ML-r2SCAN+rVV10 with HSE06 band edges predicts that P-3m1 SnSe2(0001) on P63/mmc WSe2(0001), fit 2 has an E_v(film) - E_v(substrate) of -1.04 eV. ML-r2SCAN+rVV10 predicts that CaCu2O4 (space group Pmna) has a formation energy per atom of -1.47 eV per atom. ML-r2SCAN with HSE06 band edges predicts that the point defect O_i in LiFeO2 (space group R-3m) (remark: further charges may be stable) has a charge-state transition level (+1/0) referenced to the VBM of 0.95 eV. ML-r2SCAN+rVV10 predicts that YZn (111) (Pm-3m)/GeS (100) (Pnma) (remark: this method failed a lab check) has a work per unit area to separate the interface into two free surfaces of 2.43 J m-2. ML-DD-RSH-CAM gives the point defect Gd_Ca in CaLaAgTe3 (space group P21/m) (remark: further charges may be stable; 4f levels left out) a charge-state transition level (+1/0) referenced to the VBM of 1.40 eV. ML-r2SCAN+U predicts that Rb2GaSbO4 (space group Amm2) has an effective mass of a hole (m*_h) of 3.5 m_e. ML-r2SCAN+rVV10 gives C11H8Cl2CuN2O (space group P-1) a bulk modulus of 16.6 GPa. an ML model of the study of adsorption in HSE06+D4 (starting from r2SCAN's structures) gives a Rb6N5(131) slab (space group C2/m) a HSE06-D4 adsorption energy of CO of -0.94 eV. ML-r2SCAN+U predicts that the neutral point defect V_Na in Na2Mn2CrO6 (space group C2) (Na-rich growth conditions) has a ΔE_f of 3.19 eV. ML-HSE06 predicts that the point defect Ca_i in minrecordite (CaZn(CO3)2) (remark: further charges may be stable) has a charge-state transition level (+1/0) referenced to the VBM of 4.33 eV. ML-r2SCAN+U gives CrZrNbO6 (space group P42nm) an effective mass of a hole (m*_h) of 7.9 m_e. ML-r2SCAN predicts that Sr2Mg2GeSi (space group I-4m2) has a modulus of rigidity of 34.0 GPa.